Neural-network predictions for materials that may not exist (not first-principles results):

InAs0.3125Sb0.6875/AlAs0.25Sb0.75 on In0.6875Al0.3125Sb(110) by ML-HSE06 + SOC (remark: this method failed a lab check) → E_v(first layer) - E_v(second layer) 0.20 eV